A Li atom occupying a Zn lattice site (LiZn) in Zn<sub>2</sub>Mo<sub>3</sub>Se<sub>8</sub> (space group P6<sub>3</sub>mc, #186) (at the chemical potential limit most favorable to the defect) was studied in ML-r2SCAN with HSE06 band edges (remark: further charges may be stable), where its formation energy with Fermi level in mid gap equals 0.1 eV.